| Compound | Symmetry | Method | Shear modulus [GPa] |
|---|---|---|---|
| Mn<sub>2</sub>GaSi | #139 | ML-DFT-PBEsol | 85 |